Estimated by a model fitted to DFT

{"formula": "hcp Tl(101̄0) on top of hexagonal WSe₂(0001)", "xc": "estimated r2SCAN+rVV10", "remark": "this method failed a lab check: work of separation", "work of separation (WoS) [J/m2]": 0.46}
{"formula": "hexagonal LaZn₅(101̄0) on top of orthorhombic InGaN₂(100) [wurtzite (11-20)]", "xc": "estimated r2SCAN+rVV10", "remark": "this method failed a lab check: work of separation", "work of separation (WoS) [J/m2]": 2.42}
{"formula": "α-Al(100) on top of monoclinic Ba₃As₁₄(010)", "xc": "estimated r2SCAN+rVV10", "remark": "this method failed a lab check: work of separation", "work of separation (WoS) [J/m2]": 0.62}
{"formula": "bcc V(110) on top of hexagonal Sr(0001)", "xc": "estimated r2SCAN+rVV10", "work of separation (WoS) [J/m2]": 1.93}
{"formula": "hexagonal TaSi₂(101̄1) on top of orthorhombic HfTe₅(010)", "xc": "estimated r2SCAN+rVV10", "work of separation (WoS) [J/m2]": 0.99}
{"formula": "cubic ScS(100) on top of monoclinic GaTe(201̄)", "xc": "estimated r2SCAN+rVV10", "remark": "this method failed a lab check: work of separation", "work of separation (WoS) [J/m2]": 0.4}
{"formula": "cubic FeNi₃(110) on top of cubic Fe(110)", "xc": "estimated r2SCAN+rVV10", "work of separation (WoS) [J/m2]": 4.63}
{"formula": "α2-Ti₃Al(101̄0) on top of cubic Mg₂Sn(111)", "xc": "estimated r2SCAN+rVV10", "remark": "this method failed a lab check: work of separation", "work of separation (WoS) [J/m2]": 1.96}
{"formula": "cubic Sc₃InN(110) on top of rhombohedral BiFeO₃(112̄0)", "xc": "estimated r2SCAN+rVV10", "remark": "this method failed a lab check: work of separation", "work of separation (WoS) [J/m2]": 3.43}
{"formula": "monoclinic TaSe₃(001) on top of rhombohedral RbHoS₂(0001)", "xc": "estimated r2SCAN+rVV10", "remark": "this method failed a lab check: work of separation", "work of separation (WoS) [J/m2]": 0.3}
{"formula": "α-MoGe₂(001) on top of orthorhombic Pd₂B(110)", "xc": "estimated r2SCAN+rVV10", "work of separation (WoS) [J/m2]": 2.8}
{"formula": "L12 ThRh₃(110) on top of tetragonal CuAu(001)", "xc": "estimated r2SCAN+rVV10", "work of separation (WoS) [J/m2]": 4.16}
{"formula": "CuAu(101) on top of FeSi-structured CoSi(110)", "xc": "estimated r2SCAN+rVV10", "remark": "this method has passed no lab check, and failed one on pairs that react", "interfacial cleavage energy [J/m2]": 2.49}
{"formula": "cubic LaPd₃(110) on top of tetragonal BaHfN₂(001)", "xc": "estimated r2SCAN+rVV10", "remark": "this method failed a lab check: work of separation", "work of separation (WoS) [J/m2]": 1.64}
{"formula": "hexagonal Tc(0001) on top of hexagonal ScTe(101̄1)", "xc": "estimated r2SCAN+rVV10", "work of separation (WoS) [J/m2]": 2.98}
{"formula": "trigonal CaCd₂As₂(0001) on top of hexagonal K₃P(0001)", "xc": "estimated r2SCAN+rVV10", "work of separation (WoS) [J/m2]": 0.77}